Surrogate-model predictions

Task: estimate the ML-HSE06 result for substitutional Br on the O site paired with the H_i defect at nearest-neighbour distance in monoclinic HfO2 (space group P21/c).
Answer: stabilization energy of the pair in Br_O(-1) + H_i(-1) → Br_O–H_i(-2) 0.29 eV